Machine-learning estimates, not calculations

A pair made of Sn at the Al position and Si at the Al position in w-AlN was studied in ML-estimated HSE, where its binding energy E$_b$ (Si$_\text{Al}$[+] + Sn$_\text{Al}$[+] -> (Si$_\text{Al}$-Sn$_\text{Al}$)[2+], positive means attraction) equals -0.5 eV.
A pair made of the vanadium interstitial and the Ni interstitial in cubic ZnTe was studied in ML-predicted HSE (remark: shallow levels aren't counted), where its (+/0) donor level above the valence band equals 1.73 eV.
A pair made of Mn at the Ga position and Fe at the Ga position in wurtzite GaN was studied in ML-predicted HSE, where its binding energy E$_b$ (neutral pair from neutral constituents, positive means attraction) equals 0.22 eV.
Within ML-predicted HSE, Nb on W's site next to Zr on W's site in 2H-WS2 (P63/mmc) is found to have a binding energy E$_b$ (Nb$_\text{W}$[-] + Zr$_\text{W}$[2-] -> (Nb$_\text{W}$-Zr$_\text{W}$)[3-], positive means attraction) of -1.13 eV.
A pair made of Y at the In position and W at the In position in zinc blende InP was studied in ML-HSE, where its binding energy E$_b$ (W$_\text{In}$[2+] + Y$_\text{In}$[0] -> (W$_\text{In}$-Y$_\text{In}$)[2+], positive means attraction) equals 0.05 eV.
Fe on Al's site next to N on O's site in α-Al2O3 (R-3c) was studied in ML-HSE, where its binding energy E$_b$ (Fe$_\text{Al}$[2-] + N$_\text{O}$[-] -> (Fe$_\text{Al}$-N$_\text{O}$)[3-], positive means attraction) equals -1.04 eV.
A pair made of an Al vacancy and Mn at the Al position in zinc blende AlAs was studied in ML-predicted HSE, where its binding energy E$_b$ (Mn$_\text{Al}$[0] + V$_\text{Al}$[0] -> (Mn$_\text{Al}$-V$_\text{Al}$)[0], positive means attraction) equals 0.34 eV.
Cd on Hf's site next to Si on Hf's site in monoclinic HfO2 (P21/c) was studied in surrogate HSE, where its binding energy E$_b$ (neutral pair from neutral constituents, positive means attraction) equals 1.04 eV.
A pair made of Zn at the Mg position and Fe at the Mg position in periclase (MgO) was studied in surrogate HSE (remark: shallow levels aren't counted), where its (+/0) donor level above the valence band equals 3.41 eV.
Within ML-predicted HSE, a pair made of the Be interstitial and Ti at the Si position in beta-Si$_3$N$_4$ (#176) is found to have a binding energy E$_b$ (Ti$_\text{Si}$[0] + Be$_\text{i}$[0] -> (Ti$_\text{Si}$-Be$_\text{i}$)[0], positive means attraction) of 1.74 eV.
Ga on Zn's site next to Ge on Zn's site in wurtzite ZnO (P63mc) was studied in ML-HSE, where its binding energy E$_b$ (Fermi level at the valence band maximum, positive means attraction) equals -0.94 eV.
Within ML-estimated HSE, a pair made of Mo at the Ga position and Mg at the Ga position in monoclinic Ga$_2$O$_3$ is found to have a binding energy E$_b$ (neutral pair from neutral constituents, positive means attraction) of 2.84 eV.